Properties predicted by machine learning (not simulated directly)

CsPuSnS3 (P21/m) / ML-r2SCAN+rVV10 / electron density of states mass: 6.9 m_e
monoclinic VSr₂BaF₈ (P2/m) / ML-r2SCAN+U / distance to the next valence band of its spin: 0.045 eV
CdAl5 (P6/mmm) / ML-r²SCAN / sunlight absorbed by an opaque piece: 9.6 %
monoclinic NiCa₂Ge₂ (C2/m) / ML-r²SCAN / states at Fermi level with spin-orbit coupling: 0.479 per eV per atom
tetragonal VAg₂LiS₄ (I4̄) / ML-r2SCAN + spin-orbit coupling / valence spin splitting coefficient α: 0.1322 eV Å
CsAgO(100) [I4/m]/ScAuSn(110) [F4̄3m] junction / ML-r2SCAN+rVV10 / interface dipole: -2.18 eV
monoclinic SbPdScSe₃ (P2₁/m) / ML-r2SCAN + spin-orbit coupling / r2SCAN gap with the coupling: 0.13 eV
trigonal La₇Y₂ (P3̄1m) / ML-r²SCAN / volume: 37.5 Å³ per atom
monoclinic V₃Co₇ (C2/m) / ML-r²SCAN / universal anisotropy index: 0.71
interface of Al₀.₈₁₂₅Ga₀.₁₈₇₅As with In₀.₄₃₇₅Al₀.₁₂₅Ga₀.₄₃₇₅P, pseudomorphic on Si(001) / ML-HSE06 + spin-orbit coupling / predicted first layer's gap: 1.49 eV
trigonal Sb₃HfZn₈ (P3m1) / ML-r²SCAN / states at the Fermi level: 0.256 per eV per atom
monoclinic Y₁₀RbCsSe₁₆ (C2/c), 300 K / ML-r²SCAN / lattice thermal conductivity: 1.09 W/(m K)